triclinic Cd3B7N7Te3 (P-1) by ML-G0W0 with spin-orbit coupling -> estimated energy band gap 2.05 eV
PbNi2F6 (Cmce) by ML-HSE -> estimated energy band gap 5.42 eV
rhombohedral BaMg6O(PO4)4 (R-3m) by ML-DD-RSH-CAM with spin-orbit coupling -> estimated energy band gap 9.02 eV
rhombohedral Sb8Se9 (R-3m) by ML-HSE -> estimated energy band gap 0.00 eV
orthorhombic Ba2Pd5Si4 (Fmmm) by ML-HSE -> estimated energy band gap 0.00 eV
orthorhombic Cr2ZrGeSe6 (Fdd2) by ML-HSE -> estimated energy band gap 0.66 eV
orthorhombic Tl3Bi5Cu2S10 (Pnnm) by ML-HSE -> estimated energy band gap 1.19 eV
triclinic AgBi2Au2F14 (P1) by ML-HSE -> estimated energy band gap 2.36 eV
orthorhombic La2IrSi3 (Fddd) by ML-HSE -> estimated energy band gap 0.00 eV
monoclinic Ni2InAlO5 (P21) by ML-GW (G0W0 from r²SCAN) -> estimated energy band gap 2.75 eV
orthorhombic Tl2HgCl4 (Pbam) by ML-HSE -> estimated energy band gap 3.03 eV
Y11GaF36 (P1) by ML-HSE -> estimated energy band gap 9.09 eV